Estimates, from a fitted model

Columns: ML-estimated bandgap [electronvolts]; ML-estimated bulk modulus [GPa]; ML-estimated volume per atom [Å^3]; ML-estimated enthalpy of formation from the elements [eV/atom]; ML-estimated shear modulus [gigapascals]
Bi₂Er₀.₅Au₄.₅F₂₁: 2.9, 22.3, 15.9, -1.64, 10.2
Ga₀.₆₅Al₀.₃₅PO₄: 7.1, 36.8, 12.9, -2.66, 29.5
Rb₃ScW₃O₁₂: 4.0, 53, 17.2, -2.54, 26.4
SrSnW₂S₆: 1.3, 51, 22, -1.00, 29.7
EuPdCl₄ (Pbcn): 2.3, 29.3, 26, -1.76, 10.6
Ba₂CaSi₁.₉₅V₀.₀₅S₆O: 2.7, 45.8, 24, -1.98, 20.2
CuLaS3: 1.4, 72, 20, -1.41, 30.5
CsZrAgSe3: 1.1, 32.1, 28, -1.24, 17.1
MgNd2PdO6 (P21/c): 2.0, 155, 12.0, -2.75, 76
RbIn₅Cd₄Se₁₂: 1.7, 27.9, 29, -0.73, 13.3
Sr₁₁V₄Se₂₆: 1.1, 37.0, 26, -1.40, 16.5
CrGe₀.₂Sn₀.₈Te₃: 0.15, 35.4, 28, -0.31, 17.8
CaTb4Mn4O15 (P-3c1): 1.9, 205, 11.2, -2.97, 100
Ag₂BeSnS₄ (R3c): 2.2, 59, 21, -0.52, 21.4
Cd₃As₁.₇₃P₀.₂₇: 0.13, 58, 25, -0.14, 21.5
RbSm₀.₉₄Nd₀.₀₆Se₂: 2.8, 37.5, 32, -1.97, 22.7
Pb₀.₉₁Sr₀.₀₉TiO₃: 3.6, 80, 12.8, -2.59, 48.2
LiCaSb: 1.4, 38.6, 25, -1.03, 30.5
Sc₂Zr₂Se₇: 0.79, 44.2, 24, -1.67, 26.8
Rb₄Zn₃Br₂Cl₈: 5.7, 15.3, 30, -1.84, 7.5
Ba₃ClO₁₀P₂.₈₅V₀.₁₅ (Pca2₁): 3.5, 58, 16.5, -3.06, 28.1
K₀.₉₂Rb₀.₀₈Ta₂I₃O₁₃ (Ima2): 3.8, 38.6, 16.2, -1.55, 25.1
Na₂Nd₂Se₇: 1.6, 35.5, 26, -1.39, 16.8
Mn₀.₅₁Zn₀.₄₉GeN₂: 2.6, 171, 11.9, -0.40, 81